# Approximate values from a learned model for possibly hypothetical materials

With ML-r2SCAN, we obtain for N in the Al matrix (T = 850 K) a free energy of segregation to grain boundaries of -0.32 eV.